Estimates for ideal, clean interfaces

surrogate r2SCAN+rVV10 predicts that PrOBr(001) with a CsPbCl$_3$(100) overlayer has a work of separation of 0.31 J/m².